| crystal | space group | theory | remark | predicted band gap [eV] |
|---|---|---|---|---|
| cubic Ni$_{20}$CoB$_{14}$ | Fm$\bar{3}$m, #225 | ML-r²SCAN | - | 0.0 |
| tetragonal CaZr$_4$Zn$_3$ | P4/mmm, #123 | ML-r²SCAN | - | 0.0 |
| triclinic In$_6$BiAuSe$_6$S$_6$ | P1, #1 | ML-r2SCAN+rVV10 | - | 0.6 |
| Ce2YPu8InO23 | R-3m | ML-r²SCAN | - | 0.5 |
| rhombohedral LaAmTeSe | R3m, #160 | ML-r2SCAN+rVV10 | - | 0.0 |
| monoclinic BaSr$_2$Mn$_{45}$ | P2$_1$/c, #14 | ML-r²SCAN | - | 0.0 |
| cubic ordered Ba$_{0.75}$Ca$_{0.25}$La$_3$Se$_4$ | Pm$\bar{3}$m, #221 | ML-r2SCAN+rVV10 | - | 0.0 |
| monoclinic NaAg$_3$Ta$_4$O$_{12}$ | Pm, #6 | ML-TASK | - | 2.9 |
| monoclinic Rb$_2$InAs$_2$WN$_3$O$_6$ | C2/m, #12 | ML-r²SCAN | - | 3.1 |
| tetragonal MgHgGe | I4/mmm, #139 | ML-GGA-PBEsol | - | 0.0 |
| rhombohedral CuSc$_2$SeS$_3$ | R$\bar{3}$m, #166 | ML-r2SCAN+D4 | - | 0.0 |
| trigonal Rb$_3$Er$_2$Cl$_9$ | P$\bar{3}$m1, #164 | ML-r2SCAN+rVV10 | 4f levels left out | 5.3 |
| monoclinic Sr$_5$Ge$_4$ | C2/m, #12 | ML-r²SCAN | - | 0.0 |
| rhombohedral ThZr$_6$Ni$_7$In$_3$PbBi$_3$ | R3, #146 | ML-r2SCAN+rVV10 | - | 0.5 |
| monoclinic Ag$_4$Te$_3$Rh$_4$WO$_4$ | P2$_1$/m, #11 | ML-r²SCAN | - | 0.0 |
| orthorhombic LiNa$_2$F$_4$ | Fddd, #70 | ML-r²SCAN | - | 0.2 |
| tetragonal CuMgHgAlSe$_4$ | I$\bar{4}$, #82 | ML-r2SCAN+rVV10 | - | 0.8 |
| Fe4RhWSe3S3 | P4/mmm | ML-r²SCAN | - | 0.0 |
| YSr2Zn2 | C2/c | ML-r²SCAN | - | 0.0 |
| triclinic Li$_2$Mn$_3$Si$_3$O$_{10}$ | P$\bar{1}$, #2 | ML-r2SCAN+U | - | 3.2 |
| K7Rb13VCo7Cl36 | P21/m | ML-r2SCAN+U+rVV10 | - | 1.6 |
| trigonal ZrTaN | P3m1, #156 | ML-r²SCAN | - | 0.0 |
| orthorhombic ZnGa$_6$Cu$_2$Pt$_9$ | Pmmm, #47 | ML-r²SCAN | - | 0.0 |
| orthorhombic Gd$_2$Pd$_3$Ir$_2$ | Cmmm, #65 | ML-r²SCAN | - | 0.0 |
| orthorhombic Ta$_6$Mo$_5$Ni | Immm, #71 | ML-r²SCAN | - | 0.0 |
| rhombohedral Na$_9$Fe$_4$VMo$_5$O$_{28}$ | R3m, #160 | ML-r2SCAN+U | - | 2.6 |
| hexagonal Ca$_2$AuP$_3$ | P6/mmm, #191 | ML-r²SCAN | - | 0.0 |
| NbCO4 | P21/c | ML-r²SCAN | - | 1.7 |
| orthorhombic BeAlRhSe$_4$ | Imma, #74 | ML-r²SCAN | - | 0.9 |
| SrZn2SnGe | I4mm | ML-r²SCAN | - | 0.0 |
| Y3Nb10Si2Ru10 | P-3 | ML-r²SCAN | - | 0.0 |
| SnBaF₆ | R3̄ | ML-r²SCAN | - | 6.5 |